Estimates for ideal, clean interfaces

Pm-3m ThRh3(110) on R-3c RhF3(10-14) by ML-predicted r2SCAN+rVV10 (remark: this method failed a lab check: work of separation) => ideal work of separation 3.5 J/m^2
CoSi2(111) on a SrZnO2(101) substrate by ML-predicted r2SCAN+rVV10 (remark: this method failed a lab check: work of separation) => ideal work of separation 1.3 J/m^2
Fm-3m YP(100) on P21/m ZrSe3(001) by ML-predicted r2SCAN+rVV10 (remark: this method failed a lab check: work of separation) => ideal work of separation 0.5 J/m^2
Pnma TiSi(001) on Pm-3m MgAg(110) by ML-predicted r2SCAN+rVV10 => ideal work of separation 1.9 J/m^2
IrSb3(110) on a ScAuSn(110) substrate by ML-predicted r2SCAN+rVV10 => ideal work of separation 2.3 J/m^2
R-3m Pt3Te4(0001) on Fm-3m BaSe(100) by ML-predicted r2SCAN+rVV10 (remark: this method failed a lab check: work of separation) => ideal work of separation 0.4 J/m^2
Co(0001)/β-NaFeO2-structured LiGaO2(010) interface by ML-predicted r2SCAN+rVV10 (remark: this method failed a lab check: a work of adhesion's change between two substrates) => ideal work of separation 1.7 J/m^2
PtSb(10-11) on an Al(111) substrate by ML-predicted r2SCAN+rVV10 => ideal work of separation 2.6 J/m^2
Fm-3m Rb2S(111) on R-3m NiCl2(0001) by ML-predicted r2SCAN+rVV10 => ideal work of separation 0.2 J/m^2
Rh(111)/aluminium diboride-structured YB2(10−11) interface by ML-predicted r2SCAN+rVV10 (remark: this method has passed no lab check, and failed one on pairs that react) => ideal work of separation 4.3 J/m^2
ScSe(100) on a LaTaO4(001) substrate by ML-predicted r2SCAN+rVV10 (remark: this method failed a lab check: work of separation) => ideal work of separation 0.9 J/m^2
Zr2Ni(211) on a CuBSe2(101) substrate by ML-predicted r2SCAN+rVV10 (remark: this method failed a lab check: work of separation) => ideal work of separation 3 J/m^2
F-43m ZnSe(111)A on P-3m1 ZrSe2(0001) by ML-predicted r2SCAN+rVV10 => ideal work of separation 0.4 J/m^2
SrSn(010) on a Ni3Sn4(20-1) substrate by ML-predicted r2SCAN+rVV10 => ideal work of separation 1.2 J/m^2
Nb2AlC(0001) on a Mg2Si(111) substrate by ML-predicted r2SCAN+rVV10 (remark: this method failed a lab check: work of separation) => ideal work of separation 2.5 J/m^2
rhombohedral GeTe(11-20) on an orthorhombic SrZrO3(010) substrate by ML-predicted r2SCAN+rVV10 => ideal work of separation 0.7 J/m^2
Li(110)/Ga-terminated 211 MAX-structured Ti2GaC(0001) interface by ML-predicted r2SCAN+rVV10 (remark: this method has passed no lab check, and failed one on pairs that react) => ideal work of separation 2 J/m^2
AcH2(110) on an Al(111) substrate by ML-predicted r2SCAN+rVV10 => ideal work of separation 1.2 J/m^2
Y(0001)/ilmenite-structured MgTiO3(0001) interface by ML-predicted r2SCAN+rVV10 (remark: this method failed a lab check: a work of adhesion's change between two substrates) => ideal work of separation 2.3 J/m^2
Fm-3m Ir(111) on Pm-3m ZrRh3(111) by ML-predicted r2SCAN+rVV10 => ideal work of separation 5.6 J/m^2
Sn(100) on C(0001) (graphite structure) by ML-predicted r2SCAN+rVV10 (remark: this method failed its lab check) => ideal work of separation 0.3 J/m^2
K(100) on a Tb(0001) substrate by ML-predicted r2SCAN+rVV10 => ideal work of separation 0.5 J/m^2
Fm-3m AcH2(111) on Fm-3m Au(100) by ML-predicted r2SCAN+rVV10 => ideal work of separation 2.3 J/m^2
Fm-3m Ni(111) on P4/nmm PbBrF(001) by ML-predicted r2SCAN+rVV10 (remark: this method failed a lab check: work of separation) => ideal work of separation 0.6 J/m^2
Fd-3m LaRh2(110) on Pnma YFeO3(100) by ML-predicted r2SCAN+rVV10 (remark: this method failed a lab check: work of separation) => ideal work of separation 2.6 J/m^2
ZrB12(100) on a SiTe2(01-11) substrate by ML-predicted r2SCAN+rVV10 => ideal work of separation 1.6 J/m^2
Rh(001)/anti-anatase-structured Mo2N(001) interface by ML-predicted r2SCAN+rVV10 (remark: this method has passed no lab check, and failed one on pairs that react) => ideal work of separation 4.3 J/m^2
C2/m Ga2O3(100) on R-3m RbDyS2(10-14) by ML-predicted r2SCAN+rVV10 => ideal work of separation 0.7 J/m^2
ScTe(10-10) on a BeTe(111)B substrate by ML-predicted r2SCAN+rVV10 (remark: this method failed a lab check: work of separation) => ideal work of separation 0.2 J/m^2
Ho2O2Se(01-11) on a HfSe2(0001) substrate by ML-predicted r2SCAN+rVV10 => ideal work of separation 0.3 J/m^2
Hf5Te4(110) on a K2Se(110) substrate by ML-predicted r2SCAN+rVV10 (remark: this method failed a lab check: work of separation) => ideal work of separation 0.7 J/m^2
SrMg(111) on a Pt(111) substrate by ML-predicted r2SCAN+rVV10 => ideal work of separation 3.6 J/m^2